Within an ML model of a dielectric-dependent hybrid+SOC, β-(Al₀.₆₂₅Ga₀.₃₇₅)₂O₃/β-Al₀.₇₅In₀.₂₅GaO₃, strained to β-Al₁.₅In₀.₅O₃ (−201) (remark: this method failed a lab check) is found to have a VBO (β-Al₁.₂₅Ga₀.₇₅O₃ − β-Al₀.₇₅In₀.₂₅GaO₃) of -0.33 eV. Within an ML model of the study of a defect (r²SCAN, against HSE06's band edges), a nitrogen substitutional on oxygen (NO) in Mo₄Ba₇O₁₉ (C2/m) (remark: further charges may be stable) is found to have a formation energy of the defect with the Fermi level at mid-gap, under growth conditions that favour it of 2.05 eV. Within ML-r²SCAN, Y2TiSnO7 (I41/a) (temperature: 300) is found to have a mean κ_lat at 300 K with no phonon–isotope scattering (r2SCAN phonon BTE) of 2.66 W/(m K). Within ML-r²SCAN on a learned potential's paths, vacancy-mediated hydrogen self-diffusion in C₃₅H₄ (P-1) (path: the easiest) is found to have an E_mig of 1.69 eV. The (100) facet of Bi₆Mn₂CaLi₂ (Cmce) was studied in ML-r²SCAN, where its WF equals 4.01 eV. Pd(111) on zircon-type ScPO₄(100) was studied in ML-r²SCAN+rVV10 (remark: this method failed a lab check), where its work of separation equals 0.76 J/m2. The (110) facet of Ga₂SiS (I-42d) was studied in ML-r²SCAN, where its specific surface energy equals 0.77 J/m2. Zn₂PdLa₂ (C2/m) was studied in ML-r²SCAN, where its predicted VBM–CBM gap equals 0.00 eV. Cu₈GeS₆ (Pna2₁) was studied in ML-DD-r²SCANH with spin-orbit coupling, where its predicted VBM–CBM gap equals 1.62 eV. Within ML-PBEsol+SOC, Cu4Ni3Bi5Mo6 (Cmm2) is found to have an electrical resistivity at 300 K of 96 micro-ohm cm. a-Nb₂O₅–Bi₂O₃–TiO₂ (52.7 mol% Nb₂O₅, 29.1 mol% Bi₂O₃, 18.2 mol% TiO₂) was studied in ML-r²SCAN (remark: a learned potential made the glass), where its ε(0) equals 27.7. Within ML-r²SCAN, ZnMn₂Ba₆ (Fm-3m) is found to have a Drude plasma energy ħΩ_p of 1.84 eV.